All values below are estimates from a machine-learned model of what the named method would give, not calculations or measurements. Some random noise has been added.

The best-site segregation energy that ML-predicted r2SCAN meta-GGA assigns to IrGe on silicon(111) with scandium at an interstitial site at the interface (remark: an idealized interface) is about -3.8 eV.
This section concerns germanium on the Si sublattice at the interface of silicon(111) with an overlayer of V$_3$Ge (remark: an idealized interface), whose best-site segregation energy in ML-predicted r2SCAN meta-GGA is about -0.08 eV.
Entry for ruthenium(0001) on hafnium oxide (001) (baddeleyite structure) with a sheet density of 1.1e15 chlorine atoms per cm² between them (remark: not checked against measurements): ML-predicted r2SCAN meta-GGA interfacial work of separation = 0.24 J m-2.
According to ML-predicted r2SCAN meta-GGA, the relaxed work of separation (impurity left on the energetically preferred surface) for the molybdenum(110)/Ti-terminated lead titanate (100) (tetragonal perovskite type) junction incorporating 3/4 ML of aluminum (remark: not checked against measurements) equals 1.55 J m-2.
The entry for the titanium nitride (001)/tantalum nitride (11$\bar{2}$0) (ε-TaN structure) interface after the addition of manganese at a coverage of 0.19 ML (remark: not checked against measurements) records the ML-predicted r2SCAN meta-GGA relaxed separation energy per unit area as 1.7 J m-2.
What does ML-predicted HSE06 hybrid DFT give for the interstitial trapping energy (energy before capture minus energy after, neutral charge states throughout) of an interstitial scandium atom added to the Al2V cluster in diamond cubic Si? 1.93 eV.
Applied to the dopant-decorated vacancy BiMg3V in diamond cubic Si (Fd-3m), ML-predicted HSE06 hybrid DFT gives the total association energy (energy released when the vacancy and all dopants come together, all species neutral) as 6.90 eV.
For the dopant segregation energy (positive if the dopant prefers the semiconductor interior to every interface site) for interstitial sulfur at an interface site in the lanthanum monogermanide/silicon(111) stack (remark: an idealized interface), the ML-predicted r2SCAN meta-GGA value is -5.00 eV.
According to ML-predicted HSE06 hybrid DFT, the pair stabilization energy (energy saved by combining two neutral defects into a neutral complex) for a complex of the molybdenum adatom and an adsorbed platinum atom at nearest-neighbour separation in 1L-MoS$_2$ equals 3.0 eV.
